Surrogate-model predictions

* α-aluminium oxide (R$\bar{3}$c), pair made of an interstitial K atom and Cl substituting for O: ML-hybrid DFT (HSE06) (remark: shallow levels aren't counted) transition level below conduction band (+2/0) 1.09 eV
* wurtzite GaN (P63mc), vacancy of Ga next to interstitial Be: ML-hybrid DFT (HSE06) (remark: shallow levels aren't counted) transition level below conduction band (+2/+1) 3.18 eV
* CaF2 (Fm-3m), Y on Ca's site next to interstitial C: ML-predicted hybrid DFT (HSE06) (remark: shallow levels aren't counted) transition level below conduction band (-1/-2) 0.3 eV
* zinc-blende InP (F-43m), vacancy of In next to interstitial Fe: ML-hybrid DFT (HSE06) (remark: shallow levels aren't counted) transition level below conduction band (-1/-2) 0.01 eV
* bixbyite In2O3 (Ia-3), Ca on In's site next to F on O's site: surrogate hybrid DFT (HSE06) (remark: shallow levels aren't counted) transition level below conduction band (+1/0) 2.27 eV
* hexagonal boron nitride, pair made of Be substituting for B and Ba substituting for B: ML-estimated hybrid DFT (HSE06) (remark: shallow levels aren't counted) transition level below conduction band (+1/0) 4.81 eV
* zircon-type hafnium orthosilicate, pair made of a Si self-interstitial and As substituting for Si: ML-estimated hybrid DFT (HSE06) (remark: shallow levels aren't counted) transition level below conduction band (-1/-3) 0.96 eV
* α-quartz germanium oxide (P3$_{1}$21), pair made of an interstitial Mn atom and Ge on the O site: ML-estimated hybrid DFT (HSE06) (remark: shallow levels aren't counted) transition level below conduction band (+4/+3) 4.52 eV
* beta-Si3N4 (P63/m), O on N's site next to Zn on Si's site: surrogate hybrid DFT (HSE06) (remark: shallow levels aren't counted) transition level below conduction band (0/-1) 5.12 eV
* cubic boron monoarsenide (F$\bar{4}$3m), pair made of an interstitial vanadium atom and an As-site vacancy: ML-estimated hybrid DFT (HSE06) (remark: shallow levels aren't counted) transition level below conduction band (0/-1) 0.41 eV
* zinc-blende ZnSe, pair made of P substituting for Zn and La substituting for Zn: ML-hybrid DFT (HSE06) (remark: shallow levels aren't counted) transition level below conduction band (+2/0) 1.02 eV
* anatase titania (I4$_{1}$/amd), pair made of an interstitial Cu atom and Al substituting for Ti: ML-predicted hybrid DFT (HSE06) (remark: shallow levels aren't counted) transition level below conduction band (+3/+2) 3.19 eV
* CuAu-type InGaAs$_{2}$, pair made of Cu substituting for Ga and Be substituting for Ga, an ordered alloy: estimated hybrid DFT (HSE06) (remark: shallow levels aren't counted) transition level below conduction band (-1/-2) 0.36 eV
* cubic Y2O3 (Ia-3), Ba on Y's site next to Si on Y's site: surrogate hybrid DFT (HSE06) (remark: shallow levels aren't counted) transition level below conduction band (+2/+1) 5.17 eV
* HfO2 (Pca21), C on O's site next to Lu on Hf's site: ML-predicted hybrid DFT (HSE06) (remark: shallow levels aren't counted) transition level below conduction band (0/-1) 2.74 eV
* C (carbon) (Fd$\bar{3}$m), pair made of Ge at a substitutional site and Cd at a substitutional site: ML-estimated hybrid DFT (HSE06) (remark: shallow levels aren't counted) transition level below conduction band (+1/0) 4.8 eV
* 4H-carborundum, pair made of Pt substituting for Si and P substituting for Si: ML-predicted hybrid DFT (HSE06) (remark: shallow levels aren't counted) transition level below conduction band (0/-1) 1.01 eV
* low quartz (silicon dioxide), pair made of Y substituting for Si and B substituting for Si: ML-predicted hybrid DFT (HSE06) (remark: shallow levels aren't counted) transition level below conduction band (0/-1) 5.54 eV
* HfZrO$_{4}$ (hafnium zirconate) (Pc), pair made of an interstitial Na atom and Be substituting for Zr, an ordered alloy: surrogate hybrid DFT (HSE06) (remark: shallow levels aren't counted) transition level below conduction band (+1/0) 4.45 eV
* zinc-blende GaP (F-43m), Sn on Ga's site next to interstitial vanadium (V, which isn't a vacancy): surrogate hybrid DFT (HSE06) (remark: shallow levels aren't counted) transition level below conduction band (+1/0) 0.22 eV
* zincite (zinc(II) oxide), pair made of an interstitial H atom and Nb substituting for Zn: ML-hybrid DFT (HSE06) (remark: shallow levels aren't counted) transition level below conduction band (+2/0) 0.05 eV
* elemental silicon-I, pair made of an interstitial Cl atom and Zn at a substitutional site: ML-estimated hybrid DFT (HSE06) (remark: shallow levels aren't counted) transition level below conduction band (0/-1) 0.66 eV
* antiferrodistortive strontium titanium oxide, pair made of Ta substituting for Ti and Sn substituting for Sr: ML-estimated hybrid DFT (HSE06) (remark: shallow levels aren't counted) transition level below conduction band (+3/+1) 0.79 eV
* zinc-blende aluminium arsenide, pair made of I substituting for As and Hf substituting for Al: estimated hybrid DFT (HSE06) (remark: shallow levels aren't counted) transition level below conduction band (+1/0) 0.27 eV
* monoclinic zirconium oxide, pair made of an interstitial F atom and As substituting for Zr: estimated hybrid DFT (HSE06) (remark: shallow levels aren't counted) transition level below conduction band (-2/-4) 0.44 eV
* rutile stannic oxide (P4$_{2}$/mnm), pair made of an interstitial Cu atom and In substituting for Sn: estimated hybrid DFT (HSE06) (remark: shallow levels aren't counted) transition level below conduction band (+2/+1) 2.34 eV